Estimates for ideal, clean interfaces

Task: estimate the surrogate r2SCAN+rVV10 result for the Mo(111) [Im$\bar{3}$m]/Ti(10$\bar{1}$1) [P6$_{3}$/mmc] interface.
Answer: work of separation 5.3 J/m²

Task: estimate the surrogate r2SCAN+rVV10 result for the ScGe$_{2}$(021) [Cmcm]/RbO(001) [Immm] interface (remark: this method failed a lab check: work of separation).
Answer: work of separation 0.4 J/m²

Task: estimate the surrogate r2SCAN+rVV10 result for the NdHg(110) [Pm$\bar{3}$m]/LuIr$_{2}$(110) [Fd$\bar{3}$m] interface.
Answer: work of separation 3.1 J/m²

Q: What does surrogate r2SCAN+rVV10 give for the YP(100) [Fm$\bar{3}$m]/Nb$_{3}$B$_{4}$(001) [Immm] interface?
A: The work of separation is 2.4 J/m².

Task: estimate the surrogate r2SCAN+rVV10 result for the TaNi$_{3}$(001) [Pmmn]/Fe$_{2}$O$_{3}$(0001) [R$\bar{3}$c] interface (remark: this method failed a lab check: work of separation).
Answer: work of separation 2.4 J/m²

Task: estimate the surrogate r2SCAN+rVV10 result for the GaSb(110) [F$\bar{4}$3m]/Ca$_{2}$Ta$_{2}$O$_{7}$(110) [Fd$\bar{3}$m] interface.
Answer: work of separation 0.4 J/m²

Task: estimate the surrogate r2SCAN+rVV10 result for the NbN(100) [Fm$\bar{3}$m]/BaMg$_{2}$As$_{2}$(10$\bar{1}$1) [P$\bar{3}$m1] interface (remark: this method failed a lab check: work of separation).
Answer: work of separation 0.9 J/m²

Q: What does surrogate r2SCAN+rVV10 give for the Cu(110) [Fm$\bar{3}$m]/IrO$_{2}$(110) [P4$_{2}$/mnm] interface?
A: The work of separation is 2.4 J/m².

Q: What does surrogate r2SCAN+rVV10 give for Pm-3m PrCd(100) on P4mm BaTiO3(100) (remark: this method failed a lab check: work of separation)?
A: The work of separation is 2.8 J/m².

Task: estimate the surrogate r2SCAN+rVV10 result for P6/mmm MgB2(10-11) on Fm-3m Rh(100).
Answer: work of separation 4.3 J/m²

Q: What does surrogate r2SCAN+rVV10 give for the PrH$_{2}$(111) [Fm$\bar{3}$m]/Hf$_{5}$Te$_{4}$(110) [I4/m] interface?
A: The work of separation is 1.1 J/m².

Task: estimate the surrogate r2SCAN+rVV10 result for the LiPd(10$\bar{1}$0) [P$\bar{6}$m2]/PtGe(011) [Pnma] interface.
Answer: work of separation 2.5 J/m²

Task: estimate the surrogate r2SCAN+rVV10 result for the Sc$_{2}$C(0001) [P$\bar{3}$m1]/ScAl$_{3}$N$_{4}$(010) [Cm] [wurtzite (11-20)] interface (remark: this method failed a lab check: work of separation).
Answer: work of separation 2.3 J/m²

Q: What does surrogate r2SCAN+rVV10 give for the NbPd$_{3}$(112) [I4/mmm]/SiO$_{2}$(10$\bar{1}$0) [P3$_{2}$21] interface (remark: this method failed a lab check: work of separation)?
A: The work of separation is 3.2 J/m².

Task: estimate the surrogate r2SCAN+rVV10 result for Hf(0001) on LaGaO$_{3}$(120) (remark: this method failed a lab check: a work of adhesion's change between two substrates).
Answer: work of separation 2.9 J/m²

Q: What does surrogate r2SCAN+rVV10 give for the TiRu(100) [Pm$\bar{3}$m]/SrHCl(001) [P4/nmm] interface (remark: this method failed a lab check: work of separation)?
A: The work of separation is 0.8 J/m².

Task: estimate the surrogate r2SCAN+rVV10 result for P2/c YTaO4(010) on P21/m HfSe3(10-1).
Answer: work of separation 0.7 J/m²

Task: estimate the surrogate r2SCAN+rVV10 result for the TiSi(001) [Pnma]/GdVO$_{4}$(100) [I4$_{1}$/amd] interface (remark: this method failed a lab check: work of separation).
Answer: work of separation 1.4 J/m²

Q: What does surrogate r2SCAN+rVV10 give for the Cr$_{3}$C(011) [Pnma]/TiAl$_{3}$(112) [I4/mmm] interface?
A: The work of separation is 4.6 J/m².

Task: estimate the surrogate r2SCAN+rVV10 result for the SrHg(110) [Pm$\bar{3}$m]/PrH$_{2}$(110) [Fm$\bar{3}$m] interface.
Answer: work of separation 1.3 J/m²

Q: What does surrogate r2SCAN+rVV10 give for the LuRh$_{2}$(110) [Fd$\bar{3}$m]/Lu$_{2}$Si$_{2}$O$_{7}$(110) [C2/m] interface (remark: this method failed a lab check: work of separation)?
A: The work of separation is 1.4 J/m².

Task: estimate the surrogate r2SCAN+rVV10 result for Im-3m Mo(110) on P42/m PdS(001) (remark: this method failed a lab check: work of separation).
Answer: work of separation 3.2 J/m²

Q: What does surrogate r2SCAN+rVV10 give for the ScS(100) [Fm$\bar{3}$m]/Mo$_{5}$Si$_{3}$(110) [I4/mcm] interface?
A: The work of separation is 1.8 J/m².

Q: What does surrogate r2SCAN+rVV10 give for Pm-3m LaMg(110) on Pm-3m VIr3(100)?
A: The work of separation is 3.9 J/m².

Q: What does surrogate r2SCAN+rVV10 give for the TaC(100) [Fm$\bar{3}$m]/BeF$_{2}$(01$\bar{1}$1) [P3$_{1}$21] interface (remark: this method failed a lab check: work of separation)?
A: The work of separation is 1.3 J/m².

Task: estimate the surrogate r2SCAN+rVV10 result for Cmcm Pd3S(001) on Pm-3m MgAu(110).
Answer: work of separation 2.4 J/m²

Q: What does surrogate r2SCAN+rVV10 give for the LaNi$_{2}$(111) [Fd$\bar{3}$m]/Fe$_{4}$N(100) [Pm$\bar{3}$m] interface?
A: The work of separation is 2.9 J/m².

Q: What does surrogate r2SCAN+rVV10 give for tetragonal K₂PtCl₄(001) with a tetragonal Sr₄As₂O(001) overlayer?
A: The work of separation is 0.5 J/m².

Q: What does surrogate r2SCAN+rVV10 give for the SrNbO$_{3}$(010) [Pnma]/ZrPtGe(100) [Pnma] interface?
A: The work of separation is 3.1 J/m².

Q: What does surrogate r2SCAN+rVV10 give for Pm-3m Sc3InN(110) on Fm-3m TaN(100)?
A: The work of separation is 2 J/m².

Task: estimate the surrogate r2SCAN+rVV10 result for the HoRh(110) [Pm$\bar{3}$m]/Zr$_{2}$Si(211) [I4/mcm] interface.
Answer: work of separation 3 J/m²

Q: What does surrogate r2SCAN+rVV10 give for the LaCd(100) [Pm$\bar{3}$m]/Ag$_{2}$ZnSnS$_{4}$(110) [I$\bar{4}$2m] interface (remark: this method failed a lab check: work of separation)?
A: The work of separation is 3.1 J/m².